According to ML-r²SCAN+rVV10, GeSbPTe glass (atomic ratio Ge:Sb:P:Te = 26:17:10:47) (remark: a learned potential made the glass) has a formation energy per atom (E_form) of 0.1 eV/atom.
According to ML-r²SCAN+rVV10, a neutral vacancy on the Se sublattice in orthorhombic Y3Mg6Ag3Te4Se6S2 [Imm2] (under selenium-rich conditions) has an energy of formation of 3.5 eV.
At the ML-r²SCAN+rVV10 level, the (110) facet of orthorhombic CaMgSnS4 [Pnma] shows a surface energy per unit area of 0.7 J m-2.
At the ML-DFT (r2SCAN) level, an Au3Y gate on ZrO2 (remark: a learned potential made the glass) shows an ideal work of separation with unrelaxed surfaces of 2.1 J m-2.
At the ML-r²SCAN+rVV10 with HSE06 band edges level, monolayer GeSe on Cr(110) (remark: this method failed a lab check) shows a Schottky barrier height for electrons of 1.0 eV.
According to ML-DFT (r2SCAN), hydrogen in tungsten at 650 K has an intergranular segregation free energy of -1.4 eV.
At the ML-DFT (r2SCAN) level, monoclinic Sc3Re2Si4 [C2/c] shows a plasma energy of 1.8 eV.
At the ML-r²SCAN+rVV10 level, rhombohedral Cs3AgTe2 [R-3c] (evaluated at temperature T = 300 K) shows a lattice thermal conductivity κl in the absence of isotopic disorder of 0.5 W m-1 K-1.
At the ML-r²SCAN+rVV10 with HSE06 band edges level, a film of AlInAs2(001) [zincblende (100)] on Ge(100) shows a valence band lineup (AlInAs2 measured from Ge) of -0.9 eV.
At the ML-r²SCAN+rVV10 level, the single-layer InSe/Ca2N interface shows a work of separation without relaxation of 2.4 J m-2.
According to ML-r²SCAN with HSE06's shift, Sn–Ga–Si–O glass (23.7 at.% Sn, 6.2 at.% Ga, 4.5 at.% Si and 65.6 at.% O) (remark: a learned potential made the glass; this method failed a lab check) has an estimated Tauc-plot optical bandgap of 2.6 eV.
At the ML-DFT (r2SCAN) level, Al and As on each other's sites in BaAl2As2 [P63/m] (charge: 0) shows an energy required to interchange two atoms on nearby lattice sites of 2.8 eV.
At the ML-DFT (r2SCAN) level, triclinic FrNa3V4O12 [P1] shows a r2SCAN electronic dielectric constant of 3.2.
At the ML-HSE06 + SOC level, the In0.4375Ga0.5625As0.3125P0.6875–Ga0.5In0.5P heterointerface, (001) orientation, at the in-plane lattice constant of GaAs (remark: this method failed a lab check) shows a conduction band lineup (In0.5Ga0.5P measured from In0.4375Ga0.5625As0.3125P0.6875) of 0.1 eV.
According to an ML model of a dielectric-dependent hybrid + SOC, the SrHf0.75Zr0.25O3–SrHf0.25Ti0.75O3 heterointerface, (001) orientation, at the in-plane lattice constant of LaScO3 (remark: this method failed a lab check) has a conduction band lineup (SrTi0.75Hf0.25O3 measured from SrZr0.25Hf0.75O3) of -2.0 eV.
At the ML-r²SCAN+rVV10 with HSE06 band edges level, TiC(100)/KN3(001) (remark: this method failed a lab check) shows a Schottky barrier height for electrons of 3.1 eV.